formula	functional	remark	result
cubic BeS(110) covered by cubic InAs(110)	ML-r2SCAN+rVV10	this method failed a lab check	work of separation 0.20 J m⁻²
amorphous Ag73Ga20Co7 oxide	ML-r2SCAN+rVV10	a learned potential made the glass	density ρ 7.03 g/cm^3